Calculated results with some random noise added

Compound & Symmetry & Case & Theory & Remark & Result \\
\hline
4H-silicon carbide & - & O–B complex ($\mathrm{O_{i}}$–$\mathrm{B_{C}}$) & approximate hybrid DFT (HSE06) & - & pair binding energy for ($\mathrm{B_{C}}$–$\mathrm{O_{i}}$)′ formed from $\mathrm{B_{C}}$′ + $\mathrm{O_{i}}^{×}$ (energy released on pairing) 0.44 eV \\
monoclinic HfO2 & P21/c & Mg on Hf's site next to interstitial Cu & approximate hybrid DFT (HSE06) & - & pair binding energy for ($\mathrm{Mg_{Hf}}$–$\mathrm{Cu_{i}}$)$^{×}$ formed from $\mathrm{Mg_{Hf}}$′′ + $\mathrm{Cu_{i}}^{••}$ (energy released on pairing) 2.44 eV \\
HfZrO$_4$ (HZO) & Pc & Ta–La complex ($\mathrm{Ta_{Hf}}$–$\mathrm{La_{Zr}}$), ordered alloy phase & approximate hybrid DFT (HSE06) & - & pair binding energy for ($\mathrm{La_{Zr}}$–$\mathrm{Ta_{Hf}}$)$^{•}$ formed from $\mathrm{La_{Zr}}^{×}$ + $\mathrm{Ta_{Hf}}^{•}$ (energy released on pairing) 0.1 eV \\
θ-Al2O3 & C2/m & Si on Al's site next to Si on Al's site & approximate hybrid DFT (HSE06) & - & pair binding energy for ($\mathrm{Si_{Al}}$–$\mathrm{Si_{Al}}$)$^{••}$ formed from $\mathrm{Si_{Al}}^{•}$ + $\mathrm{Si_{Al}}^{•}$ (energy released on pairing) -0.4 eV \\
hexagonal gallium(III) nitride & - & P–Ca complex ($\mathrm{P_{N}}$–$\mathrm{Ca_{Ga}}$) & approximate hybrid DFT (HSE06) & Ca_Ga–P_N can rearrange into a lower defect & pair binding energy for ($\mathrm{Ca_{Ga}}$–$\mathrm{P_{N}}$)$^{×}$ formed from $\mathrm{Ca_{Ga}}^{×}$ + $\mathrm{P_{N}}^{×}$ (energy released on pairing) 0.61 eV \\
monoclinic zirconium oxide & - & Y–C complex ($\mathrm{Y_{Zr}}$–$\mathrm{C_{O}}$) & approximate hybrid DFT (HSE06) & - & pair binding energy for ($\mathrm{C_{O}}$–$\mathrm{Y_{Zr}}$)$^{••}$ formed from $\mathrm{C_{O}}^{•••}$ + $\mathrm{Y_{Zr}}$′ (energy released on pairing) 1.07 eV \\
beta-silicon nitride & P6$_3$/m & O–O complex ($\mathrm{O_{N}}$–$\mathrm{O_{N}}$) & approximate hybrid DFT (HSE06) & some electrons of O_N–O_N(-3) may be the host's own; the host may rearrange around O_N(-3); some electrons of O_N(-3) may be the host's own & pair binding energy for Fermi level at the conduction band minimum (energy released on pairing) -1.55 eV \\
c-silicon & - & F–C complex ($\mathrm{F_{i}}$–$\mathrm{C_{Si}}$) & approximate hybrid DFT (HSE06) & - & pair binding energy for neutral defects (energy released on pairing) 0.36 eV \\